ML-r2SCAN+U predicts that NiCo(CO₃)₂ (#176) (remark: without LO-TO splitting) has a top zone-centre optical mode of 1463 cm-1. ML-r2SCAN gives CaAl(BO₃)F₂ (#31) (remark: without LO-TO splitting) a top zone-centre optical mode of 1341 cm-1. ML-r2SCAN gives orthorhombic Cu₂MnGeS₄ (remark: without LO-TO splitting) a top zone-centre optical mode of 382 cm-1. ML-r2SCAN+U gives RaGe₄O₉ (#188) (remark: without LO-TO splitting) a top zone-centre optical mode of 940 cm-1.